Values estimated by a neural network for possibly hypothetical materials (not calculations).

Q: What does ML-DFT-r2SCAN give for C₁₃H₁₉NO₅ (P2₁, monoclinic) (at 300 K)?
A: The lattice thermal conductivity κl in the absence of isotopic disorder is 1.20 W m-1 K-1.

Task: estimate the ML-DFT-r2SCAN result for GeNi₃ (Pmmn, orthorhombic).
Answer: electron-phonon resistivity at 300 K 10.6 μΩ-cm

Task: estimate the ML-DFT-r2SCAN result for Te₅TlZr₄ (P6̄m2, hexagonal).
Answer: bulk modulus K 69 GPa

Task: estimate the ML-DFT-r2SCAN result for Ni and Pd on each other's sites in Ni6Pd8In (P-3) (charge: 0).
Answer: defect formation energy E_form of a closely spaced antisite pair 0.01 eV

Q: What does ML-DFT-HSE06 give for a native calcium interstitial in CaFe₄O₇ (Pmn2₁, orthorhombic) (remark: further charges may be stable)?
A: The donor level (+/0) above Ev is 3.64 eV.

Q: What does ML-DFT-r2SCAN give for BaPbF4 (P1)?
A: The CBM effective mass is 1.07 mₑ.

Q: What does ML-r²SCAN+rVV10 give for CdCs₃I₅ (Pnma, orthorhombic) (remark: without LO-TO splitting)?
A: The highest-frequency Γ mode without LO–TO splitting is 158 1/cm.

Q: What does ML-DFT-r2SCAN give for the In₅Ta₃ (111) surface (Cmcm, orthorhombic)?
A: The work function Φ is 4.23 eV.